A fitted model's guesses for possibly hypothetical materials.

an ML model of a dielectric-dependent hybrid+SOC run on AgNbO3/SrHfO3 interface, pseudomorphic on Ba0.5Ca0.5TiO3(001) (remark: this method failed a lab check) finished: hole barrier from AgNbO3 into SrHfO3 = 1.24 eV
an ML model of a dielectric-dependent hybrid+SOC run on β-Ga2O3/β-Ga0.75Al1.25O3 interface, pseudomorphic on β-AlIn0.5Ga0.5O3(001) (remark: this method failed a lab check) finished: hole barrier from β-Ga2O3 into β-Al1.25Ga0.75O3 = 0.19 eV
an ML model of a dielectric-dependent hybrid+SOC run on β-Al1.25In0.5Ga0.25O3/β-In0.5Al1.5O3 interface, pseudomorphic on β-Ga2O3(001) (remark: this method failed a lab check) finished: hole barrier from β-Al1.25In0.5Ga0.25O3 into β-Al1.5In0.5O3 = 0.14 eV
an ML model of a dielectric-dependent hybrid+SOC run on KNbO3/Ca0.5Ba0.5ZrO3 interface, pseudomorphic on La0.5Bi0.5Al0.25Sc0.75O3(001) (remark: this method failed a lab check) finished: hole barrier from KNbO3 into Ba0.5Ca0.5ZrO3 = 0.46 eV